U₆Mg₂₃P (P1̄), U_Mg + Mg_U antisite pair, charge: 0
functional: ML-DFT-r2SCAN
formation energy of a pair of neighbouring anti-site defects: 0.60 eV

LuSb₃Te₆ (R3̄m), Zr replacing Lu, in the growth that favours it most
functional: ML-r2SCAN+rVV10 with HSE06 band edges
remark: further charges may be stable
defect formation energy at mid-gap: 0.45 eV

amorphous S35Zn33Hf32 oxide
functional: ML-r2SCAN+rVV10
remark: a learned potential made the glass
tensile modulus: 75 GPa

single-layer Bi₂Te₃ on a Pd(100) electrode
functional: ML-r2SCAN+rVV10 with HSE06 band edges
remark: this method failed a lab check
Ec − EF at the interface: -0.38 eV

double-layer InSiTe₃
functional: ML-r2SCAN+rVV10
remark: this method failed a lab check
W_sep: 0.260 J/m²

KEu₂MoO₆(001) surface (C2/m)
functional: ML-DFT-r2SCAN
surface energy: 0.57 J/m²

V(110) coating on LaPO₄(010)
functional: ML-r2SCAN+rVV10 with HSE06 band edges
Ec − EF at the interface: 2.82 eV

Ca₂KFeO₃S(102) surface (P4/nmm), from the bulk band edges
functional: ML-DFT-HSE06
IP: 4.54 eV

Ba₃Li₃Cu₁₄ (P2₁2₁2₁)
functional: ML-DFT-r2SCAN
remark: without LO-TO splitting
top zone-centre optical mode: 325 1/cm

Lu₂SiO₅(111̄)/Ag(110)
functional: ML-r2SCAN+rVV10
remark: this method failed a lab check
ideal work of separation: 1.01 J/m²

Ni₂O₃ (P1)
functional: ML-DFT-HSE06
predicted band gap: 1.37 eV

Cu₂AgP₆ (P2₁/c), Si replacing P
functional: ML-DFT-HSE06
remark: further charges may be stable
trap level Et − Ev (0/-): 0.04 eV

ordered In₀.₅Al₀.₅As (P4̄m2), Gd replacing In, in the growth that favours it most
functional: ML-r2SCAN+rVV10 with HSE06 band edges
remark: further charges may be stable
defect formation energy at mid-gap: 1.70 eV

Ba₂Mg₃Al(0001) surface (R3̄m)
functional: ML-DFT-r2SCAN
surface energy: 0.51 J/m²

AlN(112̄0)/BAs(111)A, coincidence cell 3
functional: ML-r2SCAN+rVV10
remark: this method failed a lab check
ideal work of separation: 2.71 J/m²

Sm7Zn7Cu10Pd2 (Pnma), (210) surface
functional: ML-DFT-r2SCAN
workfunction: 3.46 eV

Ti(101̄1)/Au(110), coincidence cell 4
functional: ML-r2SCAN+rVV10
remark: this method failed a lab check
ideal work of separation: 4.29 J/m²

W(110) coating on LaInO₃(001)
functional: ML-r2SCAN+rVV10 with HSE06 band edges
Ec − EF at the interface: 0.89 eV

Ag₆Cr (P4/mmm)
functional: ML-r2SCAN, quasi-harmonic to first order
average linear CTE at 300 K (r2SCAN): 19.9 ppm/°C

Nb₃In electrode on a-Al₂O₃
functional: ML-DFT-r2SCAN
remark: a learned potential made the glass
ideal work of separation with unrelaxed surfaces: 1.11 J/m²

amorphous Zr61Sr20Al14La5 oxynitride with 38% N
functional: ML-r2SCAN+rVV10
remark: a learned potential made the glass
formation energy per atom: -2.74 eV per atom

Ba3V2O8 (Cmce)
functional: ML-r2SCAN+U
remark: without LO-TO splitting
top zone-centre optical mode: 904 1/cm

Ce3InC (P63/mcm)
functional: ML-DFT-r2SCAN
predicted band gap: 0.00 eV

amorphous In45Zn33P22 oxide
functional: ML-r2SCAN+rVV10
remark: a learned potential made the glass
tensile modulus: 88 GPa